Ce<sub>2</sub>CoGaNi<sub>5</sub>Ti in C2/m, #12 / ML-r²SCAN / worst-axis ρ<sub>0λ</sub> 33.4 ×10⁻¹⁶ Ω m²
Ba<sub>4</sub>O<sub>6</sub>Ru in I4/mmm, #139 / ML-r²SCAN / worst-axis ρ<sub>0λ</sub> 518 ×10⁻¹⁶ Ω m²
Ag<sub>2</sub>Ca<sub>4</sub>PtTi in P2/m, #10 / ML-r²SCAN / worst-axis ρ<sub>0λ</sub> 40.3 ×10⁻¹⁶ Ω m²
ScMg2Au in Cmcm / ML-r²SCAN / worst-axis ρ<sub>0λ</sub> 19.6 ×10⁻¹⁶ Ω m²
B<sub>9</sub>Be<sub>12</sub>NbSi in C2/m, #12 / ML-r²SCAN / worst-axis ρ<sub>0λ</sub> 31.7 ×10⁻¹⁶ Ω m²
Pd<sub>18</sub>Tl<sub>7</sub>Zn<sub>11</sub> in P2/m, #10 / ML-r²SCAN / worst-axis ρ<sub>0λ</sub> 31.2 ×10⁻¹⁶ Ω m²
HfSc<sub>5</sub>Si in P4/mmm, #123 / ML-r²SCAN / worst-axis ρ<sub>0λ</sub> 36.1 ×10⁻¹⁶ Ω m²
GePdSn<sub>2</sub>Sr in I4mm, #107 / ML-r²SCAN / worst-axis ρ<sub>0λ</sub> 25.2 ×10⁻¹⁶ Ω m²
N<sub>2</sub>Sc<sub>7</sub>Sn<sub>3</sub> in Cmmm, #65 / ML-r²SCAN / worst-axis ρ<sub>0λ</sub> 31.9 ×10⁻¹⁶ Ω m²
La4PdU in P4/mcc, #124 / ML-r²SCAN / worst-axis ρ<sub>0λ</sub> 30.8 ×10⁻¹⁶ Ω m²
NpPS in P2<sub>1</sub>/m, #11 / ML-r²SCAN / worst-axis ρ<sub>0λ</sub> 463 ×10⁻¹⁶ Ω m²
Al<sub>4</sub>Fe<sub>5</sub>Ti in P4/mmm, #123 / ML-r²SCAN / worst-axis ρ<sub>0λ</sub> 42.0 ×10⁻¹⁶ Ω m²
BaIn<sub>2</sub>Ni<sub>2</sub> in C2/m, #12 / ML-r²SCAN / worst-axis ρ<sub>0λ</sub> 24.4 ×10⁻¹⁶ Ω m²
La4Y2Ga6Si3As2P in C2/m / ML-r²SCAN / worst-axis ρ<sub>0λ</sub> 51 ×10⁻¹⁶ Ω m²
IrLa<sub>2</sub>Ni<sub>4</sub>Pd in Amm2, #38 / ML-r²SCAN / worst-axis ρ<sub>0λ</sub> 30.6 ×10⁻¹⁶ Ω m²
AlNi<sub>28</sub>RhV<sub>2</sub> in Pmmn, #59 / ML-r²SCAN / worst-axis ρ<sub>0λ</sub> 17.8 ×10⁻¹⁶ Ω m²
Al<sub>4</sub>Fe<sub>3</sub>Ni in P4/mmm, #123 / ML-r²SCAN / worst-axis ρ<sub>0λ</sub> 29.6 ×10⁻¹⁶ Ω m²
CuIr<sub>2</sub>Rh<sub>2</sub> in P-3m1, #164 / ML-r²SCAN / worst-axis ρ<sub>0λ</sub> 8.7 ×10⁻¹⁶ Ω m²
Hf<sub>2</sub>O<sub>9</sub>ZnZr<sub>3</sub> in I4mm, #107 / ML-r²SCAN / worst-axis ρ<sub>0λ</sub> 300 ×10⁻¹⁶ Ω m²
CaLa<sub>2</sub>NiSr in P4/mmm, #123 / ML-r²SCAN / worst-axis ρ<sub>0λ</sub> 26.3 ×10⁻¹⁶ Ω m²
La3Zn2In3 in Immm / ML-r²SCAN / worst-axis ρ<sub>0λ</sub> 38.6 ×10⁻¹⁶ Ω m²
Au<sub>7</sub>Mg in I4/mmm, #139 / ML-r²SCAN / worst-axis ρ<sub>0λ</sub> 11.8 ×10⁻¹⁶ Ω m²
Ir<sub>3</sub>Ti<sub>4</sub>Zn in P3m1, #156 / ML-r²SCAN / worst-axis ρ<sub>0λ</sub> 28.2 ×10⁻¹⁶ Ω m²
Ca<sub>4</sub>InSb in P4/mmm, #123 / ML-r²SCAN / worst-axis ρ<sub>0λ</sub> 286 ×10⁻¹⁶ Ω m²
In<sub>2</sub>Lu<sub>4</sub>O in I4/mmm, #139 / ML-r²SCAN / worst-axis ρ<sub>0λ</sub> 117 ×10⁻¹⁶ Ω m²
La<sub>2</sub>Sb<sub>2</sub>Se<sub>3</sub>Sr in P4/nmm, #129 / ML-r²SCAN+rVV10 / worst-axis ρ<sub>0λ</sub> 520 ×10⁻¹⁶ Ω m²
AlCu<sub>5</sub>Pt<sub>6</sub> in Cmmm, #65 / ML-r²SCAN / worst-axis ρ<sub>0λ</sub> 11.0 ×10⁻¹⁶ Ω m²
AsBa<sub>3</sub>Pt<sub>2</sub> in Pm, #6 / ML-r²SCAN / worst-axis ρ<sub>0λ</sub> 100 ×10⁻¹⁶ Ω m²
PaPd2Zn3 in P6/mmm, #191 / ML-r²SCAN / worst-axis ρ<sub>0λ</sub> 15.3 ×10⁻¹⁶ Ω m²
Ag<sub>5</sub>Pt<sub>2</sub>Si<sub>4</sub> in P2/m, #10 / ML-r²SCAN / worst-axis ρ<sub>0λ</sub> 43.4 ×10⁻¹⁶ Ω m²
Sc6IrAl2 in Amm2 / ML-r²SCAN / worst-axis ρ<sub>0λ</sub> 51 ×10⁻¹⁶ Ω m²
NiSSb in P3m1, #156 / ML-r²SCAN+rVV10 / worst-axis ρ<sub>0λ</sub> 18.9 ×10⁻¹⁶ Ω m²